Estimates, from a fitted model

# ML-estimated shear modulus μ [gigapascals]; ML-estimated atomic volume [Å³/atom]; ML-estimated Debye characteristic temperature [kelvins]; ML-estimated energy of formation [eV per atom]
Ti3Si0.3Ge0.7C2 130 12.18 730 -0.90
DyH$_3$ 55 9.58 430 -0.63
SrSn2 21 32.0 210 -0.53
Ni$_4$Sb$_{10.3}$Sn$_{1.7}$ 40 22.8 240 -0.19
Si$_{0.2}$Sb$_{0.8}$ 19 28.6 200 0.00
cubic MoTiNb [Im$\bar{3}$m, No. 229] 53 16.83 330 -0.13
P$_2$O 15 19.51 310 -0.86
F$_2$Pt 24 13.64 220 -1.22
CaLi$_2$CsF$_5$ 21 14.79 330 -3.48
cubic CuZrO$_3$ [Pm$\bar{3}$m, No. 221] 71 11.28 470 -2.55
Mg$_2$Si$_{0.5925}$Sn$_{0.2}$Ge$_{0.1975}$Sb$_{0.01}$ 44 22.2 480 -0.27
In$_2$Ho$_3$ 27 27.7 190 -0.53
NaInF4 27 12.60 350 -2.87
Ti2TeC 80 15.09 470 -0.95
PtAlGd 38 19.76 230 -1.12
EuFeGe [I41md] 34 21.2 240 -0.49